Surrogate-model predictions

crystal & space group & case & functional & remark & result \\
\hline
alpha-alumina & R$\bar{3}$c, no. 167 & B-Li pair (B$_\text{Al}$–Li$_\text{i}$) & ML-predicted HSE & shallow levels aren't counted & transition level ε(+/-) measured from the VBM 6.44 eV \\
3C-silicon carbide & F$\bar{4}$3m, no. 216 & Cl-N pair (ClSi–NC) & ML-estimated HSE & shallow levels aren't counted & transition level ε(+/0) measured from the VBM 1.53 eV \\
β-gallium oxide & C2/m, no. 12 & La-N pair (LaGa–NO) & estimated HSE & shallow levels aren't counted & transition level ε(3+/2+) measured from the VBM 0.86 eV \\
m-hafnium oxide & - & S-Y pair (SO–YHf) & ML-estimated HSE & shallow levels aren't counted & transition level ε(3+/+) measured from the VBM 1.7 eV \\
GaN (gallium nitride) & - & Mg-Na pair (MgGa–NaGa) & ML-predicted HSE & shallow levels aren't counted & transition level ε(-/2-) measured from the VBM 1.03 eV \\
AlN (aluminum nitride) & - & In-La pair (InAl–LaAl) & ML-estimated HSE & shallow levels aren't counted & transition level ε(+/0) measured from the VBM 0.55 eV \\
monoclinic zirconia & - & Cr-Ni pair (Cr$_\text{i}$–Ni$_\text{i}$) & surrogate HSE & shallow levels aren't counted & transition level ε(+/0) measured from the VBM 3.84 eV \\